Calculated results with some random noise added

Within approximate HSE06, hydrogen at an interstitial site next to the oxygen vacancy in rhombohedral LaAlO3 is found to have a complex binding energy for V_O⁺² + H_i⁺¹ ⇌ (V_O-H_i)⁺³ (> 0 is attractive) of -0.33 eV.

Within approximate HSE06, a magnesium-on-indium substitution in bixbyite In2O3 (remark: the host may rearrange around Mg_In(+1)) is found to have a (0/+1) thermodynamic transition level above the valence band edge of 0.44 eV.

Within approximate HSE06, a germanium-on-aluminum substitution next to a germanium-on-aluminum substitution in wurtzite AlN (P6_3mc, hexagonal) is found to have a complex binding energy for neutral pair from neutral constituents (> 0 is attractive) of 1.01 eV.

Within approximate HSE06, B on C's site next to Ga on Si's site in 4H-SiC (P63mc) is found to have a (-2/-1) thermodynamic transition level above the valence band edge of 2.07 eV.